Surrogate-model predictions

tetragonal MoO₂(100)/monoclinic CuAl(10-1) stack
functional: estimated r2SCAN+rVV10
interface separation energy: 1.96 J m⁻²